# Properties predicted by machine learning (not first-principles results)

[ML-r2SCAN with HSE06 band edges] YB12/AlGaN2(000-1) interface (remark: this method failed a lab check): ΦBn = 0.68 eV
[ML-r2SCAN with HSE06 band edges] IrGa on H-terminated diamond(001) (remark: this method failed a lab check): ΦBn = 4.91 eV
[ML-r2SCAN with HSE06 band edges] YPd3 on Ge(110) (remark: this method failed a lab check): ΦBn = 0.58 eV
[ML-r2SCAN with HSE06 band edges] Cu2As/AlGaN2(000-1) interface (remark: this method failed a lab check): ΦBn = 2.82 eV